Machine-learning estimates, not calculations

Formula & Method & Remark & Separation work [J m⁻²] \\
\hline
orthorhombic BaZnF4(010) with an orthorhombic NbB(111) overlayer & ML-estimated r²SCAN+rVV10 & this method failed a lab check: work of separation & 1 \\
Imm2 Cu2SnTe3(101) on Fddd TiSi2(010) & ML-estimated r²SCAN+rVV10 & - & 1.3 \\